Approximate values: calculated results with some random noise added.

With exchange and correlation described by approximate r2SCAN meta-GGA, the segregation energy from bulk Ge for N in place of Ge or Si at the interface of Ge on Si0.25Ge0.75(001) (0.79×10¹⁴ per cm²) (remark: another sort of site lies lower; the alloy is an ordered stand-in) is -0.16 eV.
Within approximate r2SCAN meta-GGA, the barrier to migration along the (0 0 1) plane for Ni interstitial migration in rhombohedral YOF (R3̄m, rhombohedral, q=0) comes to about 0.80 eV.
Method: approximate r2SCAN meta-GGA; property: E_rel (lowest found at r = 4.37 Å, q = 0, zero at the nearest pair); structure: the complex formed by substitutional Ga on the Al site and substitutional B on the Al site (Ga_Al–B_Al) in Al1 N1; value: about -0.05 eV.
Next is CaF₂(111) (Fm3̄m)/CaSO₄(001) (Cmcm), where approximate r2SCAN+rVV10 with HSE06 band edges puts the conduction-band edge of CaF₂ above that of CaSO₄ at about -0.77 eV.
Evaluating the conduction-band edge of Ba₄As₂O above that of AlGaAs₂ for Ba₄As₂O(001) (I4/mmm)/AlGaAs₂(001) (P4̄m2) [zincblende (100)] with approximate r2SCAN+rVV10 with HSE06 band edges gives about -0.77 eV.
If approximate HSE06 + SOC is used for sample 1 of the Si/amorphous Co₀.₅₀Si₀.₅₀ junction with Si replaced by As at site 2 of the film (neighbour shell of 4 Co and 2 Si), the resulting electron SBH shift is -0.1 eV.
When a vacancy of La next to interstitial H in hexagonal La2O3 (P-3m1) (remark: the host may rearrange around v_La–H_i(+1); the host may rearrange around v_La(0)) is treated with approximate HSE06 hybrid DFT, the pairing energy (positive = bound) for Fermi level at the host's own trapped hole's level is about 1.31 eV.
The approximate dielectric-dependent hybrid + SOC prediction for the valence-band edge of K₀.₅Na₀.₅NbO₃ above that of LaScO₃ of the junction between K₀.₅Na₀.₅NbO₃ and LaScO₃ grown on K₀.₅Na₀.₅NbO₃(001) is 0.1 eV.
For Pt migration by the vacancy mechanism in Ti (P63/mmc, hcp, on Ti's site, paired with a vacancy of Ti), approximate r2SCAN meta-GGA gives the vacancy formation energy E_f as 2.22 eV.
For monolayer ZrSe₂/Ti(101̄1) (remark: the sheet didn't stay whole), we find the approximate r2SCAN+rVV10 ideal work of separation (unrelaxed) to be about 2.5 J m⁻².
For the highest saddle-point energy for solute jumps for Cu migration by the vacancy mechanism in NiSi2 (Fm-3m, fluorite-type, on Ni's site, paired with a vacancy of Ni) (remark: In r2SCAN the search met a form with two or more host atoms on other elements' sites, 2.9 eV under the path's top), the approximate r2SCAN meta-GGA value is about 2.50 eV.
For Cr migration by the interstitial mechanism in CaF2 (Fm-3m, fluorite-type, charge +3, unpaired electrons: 3), approximate r2SCAN meta-GGA gives the migration barrier for 3D percolation as about 2.3 eV.
The (2+/+) double donor level above the valence band for the complex formed by an Al vacancy defect and substitutional Ga on the Al site (v_Al–Ga_Al) in sapphire (Al₂O₃) (remark: Ga_Al–v_Al(+2) can rearrange into a lower defect; Ga_Al–v_Al(+1) can rearrange into a lower defect; Ga_Al–v_Al can rearrange into a lower defect), according to approximate PBE0, is 0.64 eV.
